P63/mmc Tl(10-10) on P63cm GdInO3(10-10)
functional: ML-r2SCAN+rVV10 with HSE06 band edges
remark: this method failed a lab check; 4f levels left out
Schottky barrier Φ_n: 0.4 eV

Fddd TiSi2(001) on Fm-3m GeTe(100)
functional: ML-r2SCAN+rVV10 with HSE06 band edges
remark: this method failed a lab check
Schottky barrier Φ_n: 0.3 eV

P63/mmc Nb4AlC3(0001) on Cmc21 ZrGeTe4(010)
functional: ML-r2SCAN+rVV10 with HSE06 band edges
remark: this method failed a lab check
Schottky barrier Φ_n: 0.2 eV

thorium mononitride (110)/yttrium niobate (22-1) stack
functional: ML-r2SCAN+rVV10 with HSE06 band edges
remark: this method failed a lab check
Schottky barrier Φ_n: 0.7 eV

LaPd₃(100)/zinc silicon nitride (100) stack
functional: ML-r2SCAN+rVV10 with HSE06 band edges
remark: this method failed a lab check
Schottky barrier Φ_n: 2.7 eV

β-Co(110)/KNdS₂(10-14) stack
functional: ML-r2SCAN+rVV10 with HSE06 band edges
remark: this method failed a lab check; 4f levels left out
Schottky barrier Φ_n: 0.6 eV

TmAu(111)/boron arsenide (110) stack
functional: ML-r2SCAN+rVV10 with HSE06 band edges
remark: this method failed a lab check; 4f levels left out
Schottky barrier Φ_n: 1.5 eV

tungsten carbide (10-10)/cesium germanium iodide (11-20) stack
functional: ML-r2SCAN+rVV10 with HSE06 band edges
remark: this method failed a lab check
Schottky barrier Φ_n: 1.0 eV

gold(100)/orthorhombic indium sulfide (001) stack
functional: ML-r2SCAN+rVV10 with HSE06 band edges
remark: this method failed a lab check
Schottky barrier Φ_n: 0.1 eV

P63/mcm Mn5Ge3(0001) on Pnma Na2S5(110)
functional: ML-r2SCAN+rVV10 with HSE06 band edges
remark: this method failed a lab check
Schottky barrier Φ_n: 1.5 eV

hexagonal niobium nitride (10-11)/praseodymium niobate (010) stack, lattice match 3
functional: ML-r2SCAN+rVV10 with HSE06 band edges
remark: this method failed a lab check; 4f levels left out
Schottky barrier Φ_n: 0.7 eV

PtIn₂(110)/zinc-blende boron nitride (110) stack
functional: ML-r2SCAN+rVV10 with HSE06 band edges
remark: this method failed a lab check
Schottky barrier Φ_n: 2.6 eV